crystal, symmetry, system, functional, remark, result
"junction between InₓGa₁₋ₓAs (x = 0.375) and In₀.₀₆₂₅Al₀.₀₆₂₅Ga₀.₈₇₅As, strained to In₀.₆₂₅Ga₀.₃₇₅P (110)", -, -, ML-HSE06+SOC, this method failed a lab check, conduction band offset Ec(second layer) − Ec(first layer) 0.2 eV
AlZr₃, P4₂/n, (111) face, ML-r2SCAN meta-GGA, -, work function Φ 3.7 eV
C₃CrLiTe₂, P2₁/m, -, ML-r²SCAN+rVV10, -, E_form -0.3 eV/atom
Ag2SnTe3, Imm2, -, ML-r²SCAN+rVV10, -, ħω_p 0.7 eV
ZnF₂(100)/cubic LaAlO₃(110) junction, -, -, ML-r²SCAN+rVV10, this method failed a lab check, work of separation per unit area 2.1 J/m^2
amorphous La61Hf18Ta14Si7 oxynitride with 16% N, -, -, ML-r²SCAN+rVV10, a learned potential made the glass, Young's modulus (Y) 91 GPa
ClH4BiO(PO4)·H2O, P21, -, ML-r²SCAN+U+rVV10 and HSE06, -, clamped-ion dielectric permittivity ε(∞) 3.0
Ir₂SbTi, P4/mmm, -, ML-r2SCAN meta-GGA, -, shear modulus G 78 GPa
a-Ge₁₂Sb₁₀Se₇₈, -, -, ML-r²SCAN+rVV10, a learned potential made the glass, formation energy per atom (E_form) -0.1 eV/atom
HfMo₂O₆Sr, Amm2, (122) face, ML-r2SCAN meta-GGA, -, valence band maximum below the vacuum level 3.6 eV
Al₂GdSi₂, I4/mmm, (112) face, ML-r2SCAN meta-GGA, -, surface energy σ 0.8 J/m^2
Cs₂KO₆Os, P4̄2₁m, -, ML-r2SCAN meta-GGA, -, effective mass of holes 35 m0
Al2SiTe, I-42d, Mn on Al's site, ML-r²SCAN+rVV10 with HSE06 band edges, further charges may be stable, (-1/0) thermodynamic transition level above the valence band edge 0.8 eV
amorphous Si76N24 oxynitride with 24% N, -, -, ML-r²SCAN with HSE06's shift, a learned potential made the glass; this method failed a lab check, predicted E_Tauc 5.1 eV
Ba2RhN, P4/mmm, -, ML-r²SCAN+rVV10, -, shear modulus G 19 GPa
a-Ge₀.₇₉Y₀.₂₁O₁.₇₀₃N₀.₁₂₈, -, -, ML-r2SCAN meta-GGA, a learned potential made the glass, predicted gap with tail states 3.3 eV